Estimates, from a fitted model

Each compound, then its ML-estimated a-axis lattice constant [Å]
Sr₃Y₂B₆O₁₅ (Ia3̄, No. 206) 10.6
TaAsIr2 (Fm-3m) 5.80
MgP₂ (P4₁2₁2, No. 92) 5.95
BaMnH9 (P63/mmc) 5.58
Ag₁₃Si₃HfS₁₆ (P4̄3n, No. 218) 8.0
Cu₀.₉Ni₀.₁ (Fm3̄m, No. 225) 7.1
LiTa3Cu2O10 (P4/mmm) 4.59
Pr₂PBr₂ (P3̄m1, No. 164) 4.35
TiNi2 (I4/mmm) 3.54
Mn₂Bi₂Te₅ (P3̄m1, No. 164) 4.28
Sm₂GaPd₂ (P4/mbm, No. 127) 7.5
CuI₂ (P3̄m1, No. 164) 4.69
Ta₃N₂C (P4₁32, No. 213) 4.43
NbAs₀.₀₄₆₅C₀.₈₈₃₅ (Fm3̄m, No. 225) 5.76
Sb₄Se₅ (P3̄m1, No. 164) 4.08
HfGeIr (P-62m) 6.9